Rough figures, taken from calculations and perturbed at random.

We report the approximate PBE0 metastable charge-state transition level (3+/2+) referenced to the VBM for a silicon–nitrogen defect pair (Si_{Hf}–N_{O}) in ferroelectric orthorhombic hafnium(IV) oxide as about 2.73 eV.
Property: minimum computed energy of the pair at 4.77 Å relative to the pair at its shortest separation (total charge 0); system: a sulfur divacancy (V_{S}–V_{S}) in 2H-moly disulfide (P6₃/mmc); approximate DFT-r2SCAN value: about 0.16 eV.
At the approximate DFT-r2SCAN level, the change in the band offsets of Ge relative to Si₀.₂₅Ge₀.₇₅ for O_i at the Ge/Si₀.₂₅Ge₀.₇₅(001) heterointerface (2D concentration of 1.59×10¹⁴ atoms per cm²) (remark: the alloy is an ordered stand-in) is about -0.05 eV.
Within approximate r2SCAN (Ansatz, unrelaxed, k points: 4), the E_seg (bulk → site) for Ga substituting for Si in plane 3 (site 1, 4 Si neighbors) at the a-Co₀.₅₀Si₀.₅₀/Si interface, sample 3 comes to -0.5 eV.
For substitutional Al on the Ga or In site at the In₀.₂₅Ga₀.₇₅As/GaAs(001) heterointerface (2D concentration of 0.78×10¹⁴ atoms per cm²), we find the approximate DFT-r2SCAN segregation energy E_seg from the In₀.₂₅Ga₀.₇₅As interior to be 0.0 eV.
Applied to Co alloyed with Tl (T = 700 K), approximate DFT-r2SCAN gives the Gibbs free energy of grain boundary segregation as -1.59 eV.
Using approximate DFT-r2SCAN, we find that the substitutional impurity energy on the phosphorus site in the second atomic plane of InP, referenced to the principal interface site for Se in place of As or P at the interface of In0.5Al0.5As on InP(001) (1.43×10¹⁴ per cm²) is about -0.02 eV.
We report the approximate DFT-r2SCAN 3D migration barrier for interstitial phosphorus (Pᵢ) diffusion in zinc telluride (ZnTe) (singly positive) as 0.99 eV.
Modelling amorphous Zr0.9Sc0.1O1.19N0.51 on GaN (remark: a learned potential made the glass) with approximate r2SCAN with hybrid band edges, one finds that the ΔEv (barrier for holes from GaN into Zr₀.₉Sc₀.₁O₁.₁₉N₀.₅₁) is about 0.02 eV.
For the charge-state transition level (1+/0) referenced to the VBM of a titanium–strontium defect pair (Ti_{Hf}–Sr_{Hf}) in hafnium(IV) oxide (HfO₂) (Pca2₁) (remark: the host may rearrange around Sr_Hf–Ti_Hf(+1); the host may rearrange around Sr_Hf–Ti_Hf(0)), approximate DFT-HSE06 yields about 0.08 eV.
Density functional theory with approximate DFT-r2SCAN puts the energy with respect to the main interfacial site when replacing Ge in the first atomic layer of germanium for Bi in place of Ge or Si at the interface of Si0.5Ge0.5 on Ge(001) (1.55×10¹⁴ per cm²) (remark: the alloy is an ordered stand-in) at about 0.07 eV.
For monolayer PbO stacked on monolayer In2Se3-tet, the band offset CBM(PbO) − CBM(In₂Se₃-tet) at the approximate r2SCAN+rVV10 with HSE06 band edges level of theory is 1.85 eV.
For the metastable charge-state transition level (2-/3-) under the CBM for Ga on Hf's site next to Sr on Hf's site in HfZrO4 (Pc, an ordered alloy), the approximate DFT-HSE06 value is about 4.52 eV.
We consider a carbon–carbon defect pair (C_{O}–C_{Al}) in alpha-aluminum(III) oxide (remark: a level of C_Al–C_O may be missing), for which the approximate DFT-HSE06 binding energy Eb (neutral pair from neutral constituents, isolated defects minus complex) is 5.64 eV.
Modelling the orthorhombic AlInN₂ (100) [wurtzite (11-20)]/monoclinic ZnAs₂ (100) heterointerface with approximate r2SCAN+rVV10 with HSE06 band edges, one finds that the band offset VBM(AlInN₂) − VBM(ZnAs₂) is -1.9 eV.
Based on approximate DFT-HSE06, the substitutional impurity energy on the germanium site in the second atomic plane of Si₀.₅Ge₀.₅, referenced to the principal interface site for Sb in place of Ge or Si at the interface of Si0.5Ge0.5 on Ge(001) (1.55×10¹⁴ per cm²) (remark: the alloy is an ordered stand-in) is estimated at about 0.03 eV.
The band offset VBM(Sb₂Te₃) − VBM(GeSb₂Te₄) obtained with approximate r2SCAN+rVV10 with HSE06 band edges for the rhombohedral Sb₂Te₃ (0001)/rhombohedral GeSb₂Te₄ (0001) heterointerface is about 0.1 eV.
Modelling a titanium–germanium defect pair (Ti_{Al}–Ge_{Al}) in aluminium nitride (AlN) with approximate DFT-r2SCAN, one finds that the charge-state transition level (1-/2-) referenced to the VBM is about 4.79 eV.
